Calculated results with some random noise added

Calculations on the Zn_Ga-H_i complex in beta-Ga2O3 (space group C2/m) with approximate HSE06 yield an E_bind for neutral defects (positive means attraction) of 3.86 eV.
With approximate HSE06, we obtain for the Mg_Al-Si_Al complex in AlN an E_bind for neutral defects (positive means attraction) of 5.06 eV.